Neural-network predictions for real and hypothetical materials (not simulated directly)

At the ML-r2SCAN on a learned potential's paths level, hydrogen diffusing interstitially in H₂UO₄ (I4/mmm) (ion charge: 1, path: the easiest) shows a migration energy ΔE_m of 0.6 eV.
At the ML-r2SCAN on a learned potential's paths level, gold diffusion via vacancies in Eu₃AgTe₂Au (P-1) (path: the easiest) shows a migration energy ΔE_m of 1.1 eV.
According to ML-HSE06 on a learned potential's paths, strontium diffusing interstitially in ZnSrSe₂ (P-4m2) (ion charge: 2, path: the easiest) has a migration energy ΔE_m of 0.4 eV.
According to ML-r2SCAN+rVV10 on a learned potential's paths, calcium diffusion via vacancies in Cd₅Ca₅Sb₆F₂ (R-3m) (ion charge: 2, path: the easiest) has a migration energy ΔE_m of 1.3 eV.